Approximate values from a learned model (not calculations)

Si-Y-O glass (cation ratio Si:Y = 83:17) was studied in an ML model of a learned potential, where its ρ_mass equals 2.64 g cm⁻³.

Within ML-r²SCAN+rVV10, the (100) surface of Li3PSe4 [P-43m] (from the bulk band edges) is found to have an E_vac − E_VBM of 5.56 eV.